R-3m Ba3As2O8 (0001)/P2_1/m TiS3 (001) stack / ML-r2SCAN+rVV10 with HSE06 band edges / valence band discontinuity ΔEv (positive if higher in Ba3As2O8): -0.23 eV
AsInSSe3 in P1 / ML-r2SCAN+rVV10 / average lattice thermal conductivity κL at 300 K without isotope scattering (Boltzmann transport equation, r2SCAN): 1.93 W/(m·K)